Learned estimates of DFT results for possibly hypothetical materials (not first-principles results)

ML-r2SCAN run on monoclinic CuMnSe3Sr (No. 11) finished: wavelength of the reflectance dip = 630 nm
ML-r2SCAN run on Ca2LaNi4Ga2 (C2/m) finished: elastic modulus c33 = 117 GPa
ML-r2SCAN+U shifted to the HSE06 gap run on Ba4PaAl2MoO12 (I4/mmm) finished: predicted offset of the absorption onset above the band gap = 1.27 eV
ML-r2SCAN run on Hf2Mg2Sc3GaS12 (P-1) finished: mean atomic volume = 22 Å3/atom
ML-r2SCAN+rVV10 and r2SCAN run on monoclinic Ga2Se2Te2Zn (No. 5) finished: electron polaron binding energy = 9 meV
ML-r2SCAN+U run on rhombohedral F24Ni3Pt4Sn (No. 148) finished: Poisson's coefficient ν = 0.25
ML-r2SCAN+U run on rhombohedral CsI6In (No. 146) finished: predicted minimum direct band gap = 1.8 eV
ML-r2SCAN run on Ca4GdYSc2 (P4mm) finished: spin-orbit-corrected cohesive energy E_coh = 3.0 eV per atom